{"compound": "Al3Hf on amorphous ZrO2", "method": "ML-r²SCAN", "remark": "a learned potential made the glass", "unrelaxed work of adhesion [J m-2]": 2.17}
{"compound": "amorphous HfO2–crystalline CrNb interface", "method": "ML-r²SCAN", "remark": "a learned potential made the glass", "unrelaxed work of adhesion [J m-2]": 3.15}
{"compound": "amorphous SiO2–SbTa interface", "method": "ML-r²SCAN", "remark": "a learned potential made the glass", "unrelaxed work of adhesion [J m-2]": 0.08}
{"compound": "amorphous SiO2–crystalline Ti3ZrN4 interface", "method": "ML-r²SCAN", "remark": "a learned potential made the glass", "unrelaxed work of adhesion [J m-2]": 0.94}
{"compound": "Ba3Be on amorphous Al2O3", "method": "ML-r²SCAN", "remark": "a learned potential made the glass", "unrelaxed work of adhesion [J m-2]": 2.51}
{"compound": "amorphous HfSiO4–Be3Hf interface", "method": "ML-r²SCAN", "remark": "a learned potential made the glass", "unrelaxed work of adhesion [J m-2]": 2.55}
{"compound": "amorphous ZrO2–RuSb interface", "method": "ML-r²SCAN", "remark": "a learned potential made the glass", "unrelaxed work of adhesion [J m-2]": 0.19}
{"compound": "amorphous SiO2–crystalline V3HfN4 interface", "method": "ML-r²SCAN", "remark": "a learned potential made the glass", "unrelaxed work of adhesion [J m-2]": 0.86}